We used a machine-learned model to estimate what the named method would give for every value below; these are not calculations or measurements. Some random noise has been added.

Within the ML-estimated HSE06 approximation, the neutral-state binding energy for substitutional Bi on the Ge site paired with the Nb_Si substitutional defect at nearest-neighbour distance in SiGe, ordered as zinc blende (the real alloy is random) takes the value 2.3 eV.
The short answer is that the ML-estimated HSE06 binding energy (neutral pair relative to its separate neutral parts, positive if bound) for B at a site normally held by Mo with Zr occupying one Mo site as its nearest neighbour in bulk 2H-MoS2 is 0.5 eV.
Based on ML-estimated HSE06, the pairwise binding energy for the nearest-neighbour pair of one Mn atom in an interstitial position and the Br_C substitutional defect in diamond (remark: all defects neutral) is estimated at 2.30 eV.
Within the ML-estimated r2SCAN approximation, the relaxed work of separation for Ag(001) on Ta-ended ε-TaN-type TaN(0001) with 1.07 ML of F trapped beneath the film (remark: not checked against measurements) takes the value about 0.0 J/m2.
With the ML-estimated HSE06 functional, the complex binding energy (sum of the two neutral formation energies minus that of the neutral pair) for the Ta adatom paired with substitutional H on the Se site at nearest-neighbour distance in monolayer WSe2 works out to 1.9 eV.
System: Cl substituting for S immediately neighbouring F at an interstitial site in MoS2 (P63/mmc) (remark: all defects neutral); functional: ML-estimated HSE06; pairwise binding energy: 1.1 eV.
ML-estimated r2SCAN interfacial segregation energy for substitutional Sn at the ZrSi2/Si(110) interface (remark: an idealized interface): -0.4 eV.
Modelling Au(111) bonded to Ti-ended TiB2(0001) (aluminium diboride structure) with a sheet density of 1.4e15 Zr atoms per cm² in between (remark: not checked against measurements) with ML-estimated r2SCAN, one finds that the work of separation (relaxed, with the impurity staying on whichever surface gives the lower energy) is about 4.0 J/m2.
System: P on a host lattice site where amorphous In0.9P0.1O1.6 meets Si(001) (remark: an idealized interface; a learned potential made the glass); functional: ML-estimated r2SCAN; segregation energy: -1.1 eV.
For a system consisting of substitutional Be on the Si site at the plane of contact between Rh2Si and SiGe(001) (remark: an idealized interface), the ML-estimated r2SCAN segregation energy (dopant energy at the best interface site minus that inside the semiconductor) is -1.1 eV.
According to ML-estimated r2SCAN, the segregation energy per atom (most stable interface position minus a position inside the semiconductor) for interstitial Cr placed at the Mo3Ge (A15)-on-Si(111) interface (remark: an idealized interface) equals -1.4 eV.
For WSi2(110) (molybdenum disilicide structure) covered first with Zr at a dose of 2.1e14 cm^-2 and then with Pb(001) (remark: this method has passed no lab check, and failed one on pairs that react), the relaxed work of separation expected from ML-estimated r2SCAN+rVV10 is 1.9 J/m².
